Output of a DFT surrogate for materials that may not exist

We ran ML-HSE06 on a learned potential's paths on Cu migration by the vacancy mechanism in Cu2TiO4 in P4322 (charge: 2, path: the easiest) and found that its activation energy for migration is 0.74 eV.
When O vacancy migration in GaAlO₃ in No. 194 (ion charge: -2, path: the easiest) is calculated with ML-HSE06 on a learned potential's paths, the activation energy for migration is 1.66 eV.
We ran ML-r2SCAN+rVV10 on a learned potential's paths on Cr vacancy migration in CrBa₂S₄ in No. 11 (ion charge: 2, path: the easiest) and found that its activation energy for migration is 1.47 eV.
When Zn vacancy migration in Zn₃MgTe₄ in No. 215 (ion charge: 2, path: the easiest) is calculated with ML-HSE06 on a learned potential's paths, the activation energy for migration is 1.14 eV.
We ran ML-HSE06 on a learned potential's paths on interstitial Zn diffusion in zincblende zinc telluride (ion charge: 2, path: the easiest) and found that its activation energy for migration is 0.39 eV.
When Zn vacancy migration in ZnSrSbOSe₂ in No. 11 (ion charge: 1, path: the easiest) is calculated with ML-r2SCAN on a learned potential's paths, the activation energy for migration is 0.75 eV.
When interstitial Na diffusion in InNaSe₂ in No. 122 (ion charge: 1, path: the easiest) is calculated with ML-r2SCAN+rVV10 on a learned potential's paths, the activation energy for migration is 0.19 eV.
When Bi vacancy migration in TiBiO₃ in No. 62 (ion charge: 3, path: the easiest) is calculated with ML-r2SCAN+U on a learned potential's paths, the activation energy for migration is 2.38 eV.
We ran ML-r2SCAN on a learned potential's paths on S vacancy migration in Ag₂RaSiS₄ in No. 23 (ion charge: -2, path: the easiest) and found that its activation energy for migration is 0.82 eV.
When S vacancy migration in CeS₂ (cerium disulfide) in No. 12 (path: the easiest) is calculated with ML-r2SCAN+rVV10 on a learned potential's paths, the activation energy for migration is 0.65 eV.
When C vacancy migration in Cr₃V₆Nb₆Zr₃C₁₆ in No. 187 (path: the easiest) is calculated with ML-r2SCAN on a learned potential's paths, the activation energy for migration is 2.59 eV.
When Al vacancy migration in AlGaAs₂ in No. 160 (ion charge: 2, path: the easiest) is calculated with ML-r2SCAN+rVV10 on a learned potential's paths, the activation energy for migration is 1.80 eV.